compound; symmetry; system; theory; remark; result
Pb3MgCoO6; C2/c; -; ML-HSE06; -; high-frequency dielectric constant ε∞ 5.87
LaYPdAu; Immm; (001) surface; ML-r2SCAN; -; WF 2.73 eV
Se2Sn2AsP3; C2, no. 5; Va(Sn), in the growth that favours it most; ML-r2SCAN with HSE06 band edges; further charges may be stable; formation energy (EF = Eg/2) 1.22 eV
K0.5Na0.5TaO3/PbTiO3 heterojunction, strained to Sr0.5Pb0.5Sn0.75Ti0.25O3 (001); -; -; an ML model of a dielectric-dependent hybrid with spin–orbit coupling; this method failed a lab check; valence band discontinuity ΔEv (positive if higher in K0.5Na0.5TaO3) -1.11 eV
amorphous As25Si12Se31Te32; -; -; ML-r2SCAN+D3; a learned potential made the glass; predicted bandgap without tail states 1.40 eV
CaMg4O5; R-3m; -; ML-r2SCAN; -; valence-band hole effective mass 2.00 m0
Th2Se2I2BrF; Cc, no. 9; -; ML-r2SCAN+rVV10; -; E_f -2.22 eV/atom
intermetallic Sr3PdRh4Pb; P2/m, no. 10; -; ML-r2SCAN; -; ωp 2.79 eV